# Estimates from a network trained on simulations for possibly hypothetical materials

crystal; space group; system; functional; anharmonic phonon linewidth as a percentage of phonon frequency (weighted by heat capacity)
CuMg₂FeS₄; #121; temp. 300 K; ML-r2SCAN meta-GGA; 1.84
ScAg₃PS₆O₄; #28; temp. 300 K; ML-r2SCAN+rVV10; 6.96
SrCa₅S₆; #12; temp. 300 K; ML-r2SCAN meta-GGA; 0.85
Ac₉B₃W₄Au₂O₃₁; #173; temp. 300 K; ML-r2SCAN meta-GGA; 2.84